Task: estimate the ML-r2SCAN+rVV10 with HSE06 band edges result for ML MoSSe (S side down) in contact with Td-MoTe$_2$ (remark: this method failed a lab check).
Answer: electron barrier 0.42 eV

Task: estimate the ML-r2SCAN+rVV10 with HSE06 band edges result for ML SnSe$_2$ in contact with Pt(111) (remark: this method failed a lab check).
Answer: electron barrier 0.11 eV

Task: estimate the ML-r2SCAN+rVV10 with HSE06 band edges result for ML GaTe in contact with TiC(100) (remark: this method failed a lab check).
Answer: electron barrier 0.91 eV

Q: What does ML-r2SCAN+rVV10 with HSE06 band edges give for ML GaTe in contact with Pd(111) (remark: this method failed a lab check)?
A: The electron barrier is 0.97 eV.